formula & symmetry & system & method & remark & result \\
\hline
magnesium sulfide & Fm3̄m & Cu-on-Mg substitution (Cu_{Mg}) & an ML model of the study of a defect (r2SCAN, against HSE06's band edges) & further charges may be stable & defect's formation energy in mid-gap, under the growth that favours it 0.62 eV \\
CsHg₂AlTe₄ & P3₁21 & Al vacancy (V_{Al}), at the allowed chemical potentials that minimize its formation energy & ML-r2SCAN+rVV10 with HSE06 band edges & further charges may be stable & formation energy with Fermi level in mid gap 1.31 eV \\
ZnSiO3 & C2/c & Tc on Si's site & an ML model of the study of a defect (r2SCAN, against HSE06's band edges) & further charges may be stable & defect's formation energy in mid-gap, under the growth that favours it 1.78 eV \\
Hf7ZrO16 & P-1 & interstitial H, in the growth that favours it most & ML-r2SCAN with HSE06 band edges & further charges may be stable & formation energy with Fermi level in mid gap 1.07 eV \\
Ge₂ON₂ & Imm2 & interstitial O (Oᵢ), at the allowed chemical potentials that minimize its formation energy & ML-r2SCAN with HSE06 band edges & further charges may be stable & formation energy with Fermi level in mid gap 3.70 eV \\
BaSnSi3O9 & P-6c2 & C on Si's site, in the growth that favours it most & ML-r2SCAN with HSE06 band edges & further charges may be stable & formation energy with Fermi level in mid gap 2.10 eV \\
AgZn₂InS₄ & Pmn2₁ & Li-on-Zn substitution (Li_{Zn}) & an ML model of the study of a defect (r2SCAN, against HSE06's band edges, with one trapped carrier's self-interaction removed) & further charges may be stable & defect's formation energy in mid-gap, under the growth that favours it 0.14 eV \\
HgMg₂Se₂S & C2 & Tm-on-Hg substitution (Tm_{Hg}), at the allowed chemical potentials that minimize its formation energy & ML-r2SCAN+rVV10 with HSE06 band edges & further charges may be stable & formation energy with Fermi level in mid gap 0.86 eV \\
calcium sulfate & Cmcm & Na-on-Ca substitution (Na_{Ca}), at the allowed chemical potentials that minimize its formation energy & ML-r2SCAN with HSE06 band edges & further charges may be stable & formation energy with Fermi level in mid gap -1.26 eV \\
ordered InAs₀.₇₅P₀.₂₅ & P4̄3m & H interstitial (Hᵢ), at the allowed chemical potentials that minimize its formation energy & ML-r2SCAN+rVV10 with HSE06 band edges & further charges may be stable & formation energy with Fermi level in mid gap 1.35 eV \\
Ca₃AlN₃ & Cmcm & Al on the Ca site (Al_{Ca}), at the allowed chemical potentials that minimize its formation energy & ML-r2SCAN with HSE06 band edges & further charges may be stable & formation energy with Fermi level in mid gap 1.07 eV \\
magnesium sesquicarbide & C2/m & Al-on-C substitution (Al_{C}), at the allowed chemical potentials that minimize its formation energy & ML-r2SCAN with HSE06 band edges & further charges may be stable & formation energy with Fermi level in mid gap 4.11 eV \\
PrBiO₃ & Pnma & Pr on the Bi site (Pr_{Bi}), at the allowed chemical potentials that minimize its formation energy & ML-r2SCAN with HSE06 band edges & further charges may be stable & formation energy with Fermi level in mid gap 0.21 eV \\
HfZr3O8 & I-42m & interstitial Sc & an ML model of the study of a defect (r2SCAN, against HSE06's band edges) & further charges may be stable & defect's formation energy in mid-gap, under the growth that favours it 0.01 eV \\
ordered Sc₀.₅Al₀.₅N & Pmc2₁ & Mg-on-Al substitution (Mg_{Al}), at the allowed chemical potentials that minimize its formation energy & ML-r2SCAN with HSE06 band edges & further charges may be stable & formation energy with Fermi level in mid gap 0.15 eV \\
Ca₄Bi₂O₉ & P3̄c1 & H interstitial (Hᵢ) & an ML model of the study of a defect (r2SCAN+rVV10, against HSE06's band edges) & further charges may be stable & defect's formation energy in mid-gap, under the growth that favours it 0.01 eV \\
BaTm₂O₄ & Cmcm & Zr-on-Tm substitution (Zr_{Tm}) & an ML model of the study of a defect (r2SCAN, against HSE06's band edges, with one trapped carrier's self-interaction removed) & further charges may be stable & defect's formation energy in mid-gap, under the growth that favours it -1.48 eV \\
TmLiTe2 & P212121 & Tm on Li's site, in the growth that favours it most & ML-r2SCAN with HSE06 band edges & further charges may be stable & formation energy with Fermi level in mid gap -0.31 eV \\
ordered Cd₂Si₀.₂₅Ge₀.₇₅Se₄ & Pnma & Co-on-Cd substitution (Co_{Cd}), at the allowed chemical potentials that minimize its formation energy & ML-r2SCAN with HSE06 band edges & further charges may be stable & formation energy with Fermi level in mid gap 0.40 eV \\
Sr₂PaS₄ & Pbam & Pa vacancy (V_{Pa}), at the allowed chemical potentials that minimize its formation energy & ML-r2SCAN+rVV10 with HSE06 band edges & further charges may be stable & formation energy with Fermi level in mid gap 1.72 eV \\
Rb₂AuH₃ & C2/c & Zr-on-Rb substitution (Zr_{Rb}), at the allowed chemical potentials that minimize its formation energy & ML-r2SCAN+rVV10 with HSE06 band edges & further charges may be stable & formation energy with Fermi level in mid gap 4.00 eV \\
ZnIn₂SnO₆ & R3 & C-on-O substitution (C_{O}) & an ML model of the study of a defect (r2SCAN, against HSE06's band edges) & further charges may be stable & defect's formation energy in mid-gap, under the growth that favours it 2.36 eV \\
MgZrP2 & R-3m & interstitial Zr, in the growth that favours it most & ML-r2SCAN with HSE06 band edges & further charges may be stable & formation energy with Fermi level in mid gap 0.96 eV \\
AgCd₂GaSe₄ & Pmn2₁ & Cd on the Ag site (Cd_{Ag}), at the allowed chemical potentials that minimize its formation energy & ML-r2SCAN with HSE06 band edges & further charges may be stable & formation energy with Fermi level in mid gap -0.11 eV \\
Sn₂SiS₄ & P2₁/c & F-on-S substitution (F_{S}), at the allowed chemical potentials that minimize its formation energy & ML-r2SCAN+rVV10 with HSE06 band edges & further charges may be stable & formation energy with Fermi level in mid gap 0.61 eV \\
Ag₂MgTiS₄ & Pmn2₁ & Mg vacancy (V_{Mg}), at the allowed chemical potentials that minimize its formation energy & ML-r2SCAN with HSE06 band edges & further charges may be stable & formation energy with Fermi level in mid gap 1.03 eV \\
Ba₄Bi₂O₇ & P2₁/c & Ho-on-Ba substitution (Ho_{Ba}), at the allowed chemical potentials that minimize its formation energy & ML-r2SCAN with HSE06 band edges & further charges may be stable & formation energy with Fermi level in mid gap 0.69 eV \\
NbSe₂Cl₂ & P1̄ & C interstitial (Cᵢ), at the allowed chemical potentials that minimize its formation energy & ML-r2SCAN+rVV10 with HSE06 band edges & further charges may be stable & formation energy with Fermi level in mid gap 3.31 eV \\
AgIn₂AsSe₂ & I4̄m2 & H interstitial (Hᵢ), at the allowed chemical potentials that minimize its formation energy & ML-r2SCAN+rVV10 with HSE06 band edges & further charges may be stable & formation energy with Fermi level in mid gap 1.11 eV \\
ZrSiO4 & I41/a & interstitial Na & an ML model of the study of a defect (r2SCAN, against HSE06's band edges) & further charges may be stable & defect's formation energy in mid-gap, under the growth that favours it 3.40 eV \\
Rb₂BaAu₄ & I4̄2d & Rb vacancy (V_{Rb}), at the allowed chemical potentials that minimize its formation energy & ML-r2SCAN with HSE06 band edges & further charges may be stable & formation energy with Fermi level in mid gap 0.74 eV \\
LaTaO4 & Pbcn & F on O's site, in the growth that favours it most & ML-r2SCAN with HSE06 band edges & further charges may be stable & formation energy with Fermi level in mid gap -0.91 eV \\